ML estimates for possibly hypothetical materials.

ML-DFT-r2SCAN run on Sb/Al2O3 gate stack, interfacial oxygen 7 nm⁻² (remark: a learned potential made the glass; this method failed a lab check) finished: Φ_m,eff = 5.2 eV
ML-DFT-HSE06 run on CuInCa6O6F12 (No. 15) finished: estimated band gap = 3.1 eV